Estimated by a model fitted to DFT

| formula | space group | system | theory | result |
|---|---|---|---|---|
| ceria (CeO₂) | Fm3̄m | Al_Ce-Feᵢ pair | estimated HSE06 | binding energy Eb (Al_Ce⁰ + Feᵢ⁺³ ⇌ (Al_Ce-Feᵢ)⁺³, positive means attraction) 1.77 eV |
| C | Fd-3m | Co on C's site next to interstitial H | ML-HSE06 | binding energy Eb (p-type limit, EF = Ev, positive means attraction) 0.35 eV |